Y5Bi3 (Pnma) was studied in ML-r2SCAN, quasi-harmonic to first order, where its r2SCAN-calculated average linear thermal expansivity at T = 300 K equals 13 10⁻⁶/K. Within ML-r2SCAN, quasi-harmonic to first order, GaMo3N5 (Cm) is found to have a r2SCAN-calculated average linear thermal expansivity at T = 300 K of 5 10⁻⁶/K. Within ML-r2SCAN, quasi-harmonic to first order, Sc2Ag6In3Si2 (Pmma) is found to have a r2SCAN-calculated average linear thermal expansivity at T = 300 K of 17 10⁻⁶/K. WSb (P2_13) was studied in ML-DFT-r2SCAN, where its average linear thermal expansion coefficient at 300 K equals 8 10⁻⁶/K.